All values below are estimates from a machine-learned model of what the named method would give, not calculations or measurements. Some random noise has been added.

As for F occupying one P site adjacent to the Se_P substitutional defect in zinc-blende GaP, the binding energy (energy released when two neutral defects form a neutral pair) with ML-estimated HSE06 comes out at 0.4 eV.
Note that the ML-estimated r2SCAN segregation energy (negative when the best interface site is more stable than a site inside the semiconductor) for a single Al atom replacing Si sitting between the V3Ge film and the Si(110) surface (remark: an idealized interface) is -1.80 eV.
Density functional theory with ML-estimated HSE06 puts the association energy (energy released on pairing, with all species neutral) for the Ag-on-Ge substitution in the first coordination shell of the Cr_Si substitutional defect in SiGe, ordered as zinc blende (the real alloy is random) at about 0.4 eV.
Estimated pairing energy (isolated neutral defects minus neutral pair, positive if bound) for a single Ru interstitial adjacent to Ni occupying one Si site in SiGe (ML-estimated HSE06): 2.06 eV.
For an interstitial Na atom as a nearest neighbour of the Li interstitial in rhombohedral LaAlO3, the binding energy (neutral pair relative to its separate neutral parts, positive if bound) expected from ML-estimated HSE06 is about 0.85 eV.
We consider a layer of Pb(111) on a substrate of B-ended TaB2(0001) (aluminium diboride structure) with B impurities at 1.3e15 cm⁻² sandwiched between them (remark: this method has passed no lab check, and failed one on pairs that react), for which the ML-estimated r2SCAN+rVV10 work of separation (relaxed separated slabs minus the joined interface, per unit area, with the impurity on its preferred side) is about 1.33 J/m².
